Estimated by a model fitted to DFT

When the Be–vacancy complex (Be_i–Va_Se) in zinc(II) selenide is calculated with estimated HSE06 (remark: shallow levels aren't counted), the transition level above valence band (+2/0) is 1.65 eV.

We ran ML-estimated HSE06 on the Fe–Ta complex (Fe_i–Ta_Si) in silicon (remark: shallow levels aren't counted) and found that its transition level above valence band (+2/+1) is 0.3 eV.